ML-r²SCAN+rVV10 with HSE06 band edges predicts that Sn(100) deposited on berlinite-structured AlPO$_{4}$(10$\bar{1}$2) has an electron barrier of 2.65 eV.

ML-HSE06 gives Tl2MoS4 in P212121 a predicted band gap of 2.13 eV.

ML-r2SCAN predicts that NbB2 on AlGaAs2(110) has an interface energy of 1.33 J/m².

ML-r2SCAN predicts that the BNb$_{12}$O$_{36}$Y$_{3}$(0 1 0) surface in Cm has an ionization energy of 6.82 eV.

ML-r2SCAN predicts that a neutral Se vacancy in KNiSe in P2$_{1}$/c (Se-rich) has a defect formation energy of 3.75 eV.

ML-r²SCAN+rVV10 predicts that Ca$_{4}$F$_{5}$N in P2/m (remark: without LO-TO splitting) has a top optical phonon of 516 cm-1.

ML-r²SCAN with HSE06 band edges predicts that the RhBi/β-Ga$_{2}$O$_{3}$(100) contact (remark: this method failed a lab check) has an electron barrier of 0.57 eV.

ML-HSE06+SOC predicts that GaAs0.3125Sb0.6875/In0.5Al0.5As0.5Sb0.5 on AlSb(001) (remark: this method failed a lab check) has a hole barrier from the first layer into the second of 0.46 eV.

ML-HSE06+SOC gives In0.8125Ga0.1875As/Si0.875Sn0.125 on ZnSe(001) (remark: this method failed a lab check) a hole barrier from the first layer into the second of 0.15 eV.

ML-r²SCAN, quasi-harmonic to first order gives AlSbO4 in I41md a mean linear thermal expansion at 300 K by r2SCAN of 4.5 10⁻⁶/K.

ML-r²SCAN+rVV10 gives amorphous SiZrLaO$_{x}$N$_{y}$ (Si:Zr:La = 68:19:13, O:N = 93:7) (remark: a learned potential made the glass) a formation energy of -3.04 eV/atom.

ML-r2SCAN predicts that Ag$_{8}$Hf$_{3}$S$_{12}$Ti in Fddd (remark: without LO-TO splitting) has a top optical phonon of 359 cm-1.

ML-HSE06+SOC gives Al0.625Ga0.375As0.9375P0.0625/AlAs0.9375Sb0.0625 on GaAs(001) (remark: this method failed a lab check) a hole barrier from the first layer into the second of 0.03 eV.

ML-r2SCAN gives SC on β-Ga2O3(-201) an interface energy of 0.15 J/m².

ML-r²SCAN+rVV10 gives amorphous Sr50In31S19 oxide (remark: a learned potential made the glass) a formation energy of -2.56 eV/atom.

ML-r²SCAN+rVV10 gives CsNbO$_{3}$ in Fd$\bar{3}$m a predicted band gap of 3.42 eV.

ML-r2SCAN predicts that the (101) surface of Tb3Sc2 in P42/mnm has a work function of 3.22 eV.

ML-r2SCAN predicts that RbCsCl2 in P3121 has a shear modulus of 5.9 GPa.

ML-r²SCAN+D3 predicts that amorphous Ga$_{52}$Sb$_{24}$Se$_{24}$ (remark: a learned potential made the glass) has a predicted gap without tail states of 1.40 eV.

ML-r²SCAN+rVV10 predicts that Ag$_{6}$AuBS$_{4}$Se in P$\bar{1}$ has a shear modulus of 11.8 GPa.

ML-r²SCAN+rVV10 predicts that orthorhombic BaTiO$_{3}$(100)/bcc Ra(100) (remark: this method failed a lab check) has a work of separation of 1.96 J/m².

ML-DD-RSH-CAM gives an Al atom occupying a Mg lattice site in MgSSeZn in P3m1 (remark: further charges may be stable) a transition level above valence band (+1/0) of 3.75 eV.

ML-r²SCAN+rVV10 predicts that double-layer K$_{3}$TeO$_{3}$(OH) (remark: this method failed a lab check) has a work of separation of 0.305 J/m².

ML-r2SCAN predicts that Al$_{3}$GdNi$_{2}$ in P6/mmm has a predicted band gap of 0.00 eV.